We used a machine-learned model to estimate what the named method would give for every value below; these are not calculations or measurements. Some random noise has been added.

The surrogate r2SCAN+rVV10 result for the relaxed interfacial work of separation of the Mo(110)/baddeleyite-type HfO2(111) interface after the addition of O at a coverage of 0.14 ML (remark: this method failed a lab check: a work of adhesion's change between two substrates) is 1.6 J/m2.
For a vacancy with four Mg on neighbouring lattice sites in Ge (Fd-3m) with interstitial S attached (remark: all defects neutral), we find the surrogate HSE06 interstitial trapping energy to be about 5.4 eV.
For the bulk-to-interface segregation energy of interstitial Ni placed at the ZrPt3-on-Ge(110) interface (remark: an idealized interface), surrogate r2SCAN yields -1.4 eV.
The interface segregation energy obtained with surrogate r2SCAN for Be substituting for Si at an interface site in the Er2Pt/Si(001) stack (remark: an idealized interface) is about -1.7 eV.
For substitutional Al at the interface between amorphous Nb0.9Ti0.1O2.45 and SiGe(001) (remark: an idealized interface; a learned potential made the glass), the segregation energy per dopant atom at the surrogate r2SCAN level of theory is -1.42 eV.
Result for an interface between Ti2Pd3 and SiGe(001) containing the Nb_i defect (remark: an idealized interface), surrogate r2SCAN level, best-site segregation energy (interface minus semiconductor interior): -1.49 eV.
This section concerns an overlayer of Rh(001) on bixbyite-type Sc2O3(110) with Ti at 7.3 atoms per nm² at the buried interface (remark: not checked against measurements), whose relaxed separation energy per unit area in surrogate r2SCAN is 2.2 J/m2.
